## Ta-terminated tungsten carbide-type TaN(10−11) with a NiAl(110) overlayer
ML-r2SCAN+rVV10 results
remark: this method failed a lab check
work of separation: 3.60 J/m²